Machine-learning estimates for real and hypothetical materials (not simulated directly):

ML-r²SCAN+rVV10 predicts that CaSn2Cl6 (P42/mnm, no. 136) has a valence-band density-of-states effective mass of 1.5 m_0.
ML-r2SCAN meta-GGA predicts that Ca3LaY2N3O3 (P1) has a valence-band density-of-states effective mass of 2.5 m_0.
ML-r²SCAN+rVV10 predicts that ZnGe2P2 (C2, no. 5) has a valence-band density-of-states effective mass of 0.6 m_0.
ML-r²SCAN+U predicts that KPt2O4 (P-1, no. 2) has a valence-band density-of-states effective mass of 6 m_0.
ML-r²SCAN+rVV10 predicts that LaY2ScS6 (R3, no. 146) has a valence-band density-of-states effective mass of 2.0 m_0.
ML-r²SCAN+rVV10 gives FeSi3WSe2S8 (P-1, no. 2) a valence-band density-of-states effective mass of 6 m_0.
ML-r²SCAN+rVV10 gives Tl3Sr2PaSe6 (C2/m, no. 12) a valence-band density-of-states effective mass of 0.8 m_0.
ML-r²SCAN+rVV10 gives NaAg2LaBr6 (R3) a valence-band density-of-states effective mass of 6 m_0.